Machine-learning estimates, not calculations

## cubic Ir(110)/tetragonal BaSrTi2O6(100) [perovskite (110)] junction
ML-estimated r²SCAN+rVV10 results
remark: this method failed a lab check: work of separation
W_sep: 1.9 J m⁻²

## cubic AuZn(111)/D019 Ti3Al(10-10) junction
ML-estimated r²SCAN+rVV10 results
W_sep: 3.4 J m⁻²

## hexagonal Pm(0001)/cubic Ti2C(111) junction
ML-estimated r²SCAN+rVV10 results
W_sep: 3.4 J m⁻²

## Pbam Ti9Se2(010) on Fm-3m SrF2(110)
ML-estimated r²SCAN+rVV10 results
remark: this method failed a lab check: work of separation
W_sep: 0.7 J m⁻²